Rough figures, taken from calculations and perturbed at random

approximate HSE06 run on zinc-blende GaSb (F-43m), Si on Sb's site next to Si on Sb's site finished: pairing energy (positive means attraction) for (Si_Sb-Si_Sb)[-2] formed from Si_Sb[-1] + Si_Sb[-1] = -0.48 eV
approximate HSE06 run on anatase TiO2, Ti-site vacancy next to an interstitial H atom (remark: the host may rearrange around v_Ti–H_i(0); the host may rearrange around v_Ti(0)) finished: pairing energy (positive means attraction) for neutral pair from neutral constituents = 2.65 eV
approximate HSE06 run on Si, substitutional P impurity next to interstitial Si (remark: P_Si–Si_i(0) has rearranged away from the named sites) finished: pairing energy (positive means attraction) for neutral pair from neutral constituents = 1.63 eV
approximate HSE06 run on hexagonal La2O3 (P-3m1), Hf atom occupying a La lattice site next to a Hf atom occupying a La lattice site finished: pairing energy (positive means attraction) for (Hf_La-Hf_La)[-2] formed from Hf_La[-1] + Hf_La[-1] = 0.44 eV
approximate HSE06 run on 4H-SiC, As atom occupying a Si lattice site next to an interstitial H atom finished: pairing energy (positive means attraction) for neutral pair from neutral constituents = 2.51 eV
approximate HSE06 run on HfZrO4 (Pc), Zr-site vacancy next to an interstitial H atom, alloy with ordered site occupancy (remark: the host may rearrange around v_Zr–H_i(+1); v_Zr(0) can rearrange into a lower defect; the host may rearrange around v_Zr(0); v_Zr can rearrange into a lower defect) finished: pairing energy (positive means attraction) for (V_Zr-H_i)[+1] formed from V_Zr[0] + H_i[+1] = 1.5 eV
approximate HSE06 run on monoclinic ZrO2 (P21/c), Ge on Zr's site next to a vacancy of O finished: pairing energy (positive means attraction) for (Ge_Zr-V_O)[+2] formed from Ge_Zr[0] + V_O[+2] = 1.22 eV
approximate HSE06 run on beta-Ga2O3 (C2/m), Mg atom occupying a Ga lattice site next to a Ga-site vacancy (remark: Mg_Ga–v_Ga(-4) may not be converged; Mg_Ga–v_Ga can rearrange into a lower defect; v_Ga can rearrange into a lower defect) finished: pairing energy (positive means attraction) for (Mg_Ga-V_Ga)[-4] formed from Mg_Ga[-1] + V_Ga[-3] = -1.07 eV
approximate HSE06 run on wurtzite ZnO (P63mc), Mg on Zn's site next to Na on Zn's site (remark: a level of Na_Zn may be missing) finished: pairing energy (positive means attraction) for (Mg_Zn-Na_Zn)[-1] formed from Mg_Zn[0] + Na_Zn[-1] = -0.26 eV
approximate HSE06 run on bixbyite In2O3 (Ia-3), Zr on In's site next to interstitial H finished: pairing energy (positive means attraction) for (Zr_In-H_i)[+2] formed from Zr_In[+1] + H_i[+1] = -0.41 eV
approximate HSE06 run on MgO, Sc atom occupying a Mg lattice site next to an O-site vacancy finished: pairing energy (positive means attraction) for neutral pair from neutral constituents = 0.13 eV
approximate HSE06 run on monoclinic HfO2 (P21/c), C on O's site next to Y on Hf's site finished: pairing energy (positive means attraction) for (C_O-Y_Hf)[-2] formed from C_O[-1] + Y_Hf[-1] = -0.43 eV